Estimates, from a fitted model

For each compound: ML-estimated Debye temperature [K]; ML-estimated volume per atom V₀ [Å³]; ML-estimated linear thermal expansion coefficient [10⁻⁶/K]; ML-estimated highest phonon frequency [THz]
cadmium silver antimonide (CdAg₂Sb): 149 20.5 23.8 4.1
Au₃CCo [Pm-3m]: 190 14.18 12.2 16
Ga₂BaP₄O₁₄: 474 12.64 9.4 37
GdSbTe: 225 28.2 14.1 5.2
Zr-Ga-Rh compound ZrGaRh₂: 347 15.38 10.3 6.5
Sc₅SbO₅ [C2/m]: 486 14.19 11.1 17
Ba-Co-Ga compound BaCo₂Ga₉: 313 17.83 15.0 8.5
Ni-Ba compound Ni₀.₉Ba₀.₁: 339 13.47 13.1 8.5
Bi3GaTeS9: 198 25.1 12.4 12
YOBiSe₂: 205 23.0 14.7 13
niobium phosphide (Nb₃P₂) [P4/m]: 442 15.67 8.5 13
Ga-Pt compound Ga₇Pt₃: 296 16.63 13.2 7.2
erbium iron manganese silicide (ErFe₁.₇₁Mn₀.₂₉Si₂): 437 15.03 10.5 13
AgAsCuO₄ [Pnma]: 300 12.47 10.5 26
MnCd2Ge: 241 19.03 18.3 6.7
Pd-Ta-Ir compound PdTaIr: 344 15.24 7.5 6.2
sodium osmium bismuth oxide (NaOs₀.₂₅Bi₀.₇₅O₃): 286 14.06 19.3 22
Ce-Sn-Ir compound CeSn₂Ir₃: 265 19.45 8.4 7.0
NdS₃Tb: 290 22.8 11.8 10.0
Ca0.92Sr0.08Zn2Sb2: 230 25.7 15.7 6.0
lead ruthenium oxide (Pb₃Ru₄O₁₁): 303 13.00 8.9 19
SrCuSi4S10: 292 22.6 11.1 19
calcium iron silicide (CaFe₄Si₁₂): 681 13.61 10.8 14
Sr-Ga-Cu-Pd compound Sr₉Ga₇Cu₆Pd₃: 223 24.3 18.8 6.0